Estimates for ideal, clean interfaces

1. 6H SiC(0001)B/orthorhombic BaPbO₃(110): ML-r2SCAN+rVV10 separation work 2.69 J/m2
2. P63/mmc RhTe(10-11) on Pm-3m NbRh3(100): ML-r2SCAN+rVV10 separation work 3.42 J/m2
3. rhombohedral Ti₅Al₂C₃(0001)/WC-type ZrTe(101̄0): ML-r2SCAN+rVV10 separation work 2.6 J/m2
4. P42/mnm RuO2(110) on Fd-3m C(100): ML-r2SCAN+rVV10 (remark: this method failed a lab check: work of separation) separation work 3.33 J/m2
5. TiSi₂(010) [Cmcm]/scheelite CaWO₄(112): ML-r2SCAN+rVV10 (remark: this method failed a lab check: work of separation) separation work 1.47 J/m2
6. ilmenite-structured MgTiO₃(0001)–Mg(0001) interface: ML-r2SCAN+rVV10 (remark: this method failed a lab check: a work of adhesion's change between two substrates) ideal work of separation (W_sep) 0.66 J/m2
7. P4/nmm HfSiS(001) on P63mc CuI(10-10): ML-r2SCAN+rVV10 (remark: this method failed a lab check: work of separation) separation work 0.37 J/m2
8. cubic LaSe(100)/rhombohedral SrZrN₂(101̄4): ML-r2SCAN+rVV10 (remark: this method failed a lab check: work of separation) separation work 0.75 J/m2
9. orthorhombic Nb₂B₃(010)/trigonal Ni₂In₃(011̄1): ML-r2SCAN+rVV10 separation work 2.99 J/m2
10. Pm-3m ZrRu(100) on Fm-3m Au(100): ML-r2SCAN+rVV10 separation work 3.92 J/m2
11. P6222 TaGe2(0001) on P6/mmm BaAg5(0001): ML-r2SCAN+rVV10 separation work 2.03 J/m2
12. tetragonal InGaSb₂(001) [zincblende (100)]/tetragonal Sr₃Ti₂O₇(001): ML-r2SCAN+rVV10 separation work 0.77 J/m2
13. hexagonal YGa₂(101̄1)/hexagonal Co(0001): ML-r2SCAN+rVV10 separation work 3.15 J/m2
14. orthorhombic SrSn(010)/rhombohedral As(0001): ML-r2SCAN+rVV10 separation work 0.77 J/m2
15. orthorhombic LaCrO₃(110)/trigonal GeO₂(101̄0): ML-r2SCAN+rVV10 separation work 2.5 J/m2
16. cubic ScPt₃(100)/rock-salt NdTe(100): ML-r2SCAN+rVV10 separation work 2.6 J/m2
17. P213 CoSi(110) on Fm-3m ThN(110): ML-r2SCAN+rVV10 separation work 2.51 J/m2
18. CrB-type TaB(001)/PbFCl-type BaHCl(101): ML-r2SCAN+rVV10 (remark: this method failed a lab check: work of separation) separation work 1.33 J/m2
19. fluorite-type NiSi₂(111)/hexagonal K₃P(0001): ML-r2SCAN+rVV10 (remark: this method failed a lab check: work of separation) separation work 0.73 J/m2
20. cubic ScS(100)/rhombohedral KErS₂(101̄4): ML-r2SCAN+rVV10 (remark: this method failed a lab check: work of separation) separation work 0.65 J/m2
21. bcc Ra(100)/tetragonal Ba₃SiO₅(001): ML-r2SCAN+rVV10 (remark: this method failed a lab check: work of separation) separation work 0.95 J/m2
22. Fm-3m Li2O(111) on P-3m1 SnS2(0001): ML-r2SCAN+rVV10 separation work 0.34 J/m2
23. hexagonal AlN(112̄0)/rhombohedral BiAlO₃(112̄0): ML-r2SCAN+rVV10 separation work 2.43 J/m2
24. fcc Au(100)/orthorhombic LaOS(201): ML-r2SCAN+rVV10 (remark: this method failed a lab check: work of separation) separation work 0.92 J/m2